Estimates, from a fitted model

ML-estimated electron work function [eV]
Ba₂BrN is 2.57
Er₀.₂₅Yb₀.₇₅ is 2.67
La0.28Ca0.72B6 is 2.60
LaSe₃ is 4.77
DyCu0.12Ni2.88N3 (P63/mmc) is 4.19
Zr₉Ge₄ is 3.50
C₉.₅Si₀.₅H₈ is 4.98
F is 6.54
NbTeH₆C₂Cl₅ is 5.02
KNi₂As₂ is 1.55
P₀.₉₉Rh₀.₀₁ is 4.47
Zr1.86CuS3.2O0.8 is 4.58
AgCSO is 5.26
P₀.₉₉Te₀.₀₁ is 4.44
GdSi₆ is 4.32
B₄As₃ is 4.93